# Approximate values from a learned model for possibly hypothetical materials

* CsCuS5 in Ibam: ML-r2SCAN modulus of rigidity (G) 7.7 GPa
* YPt3 on O-terminated diamond(100): ML-r2SCAN interface energy E_int -2.42 J m⁻²
* Fe5CoP3 in Amm2: ML-r2SCAN mean linear CTE at 300 K 12.2 ppm/K
* Sr2GaNbO6 in I4/m, Fe on Nb's site, in the growth that favours it most: ML-r²SCAN with HSE06 band edges (remark: further charges may be stable) ΔHf (EF = E_VBM + Eg/2) -0.45 eV